Cu15Ge8O3Te21 [P-6m2, No. 187]; ML-r2SCAN+U+rVV10; shear modulus 18.2 GPa